Machine-learning estimates, not calculations

Pt₃Ge(211) on top of Nb₃S₄(101̄0) was studied in estimated r2SCAN+rVV10, where its work of separation equals 2.24 J/m².
Nb₅Te₄(110) on top of YPt₂(110) was studied in estimated r2SCAN+rVV10, where its work of separation equals 1.55 J/m².
Pnma GeS(001) on P-3m1 Hf2N2S(01-11) was studied in estimated r2SCAN+rVV10, where its work of separation equals 0.48 J/m².
Ti₆O(101̄0) on top of Rb₂PtC₂(112̄0) was studied in estimated r2SCAN+rVV10 (remark: this method failed a lab check: work of separation), where its work of separation equals 1.72 J/m².